{"compound": "monoclinic GaO₃Sb", "space_group": "No. 9", "method": "ML-r²SCAN", "predicted E_g [eV]": 3.07}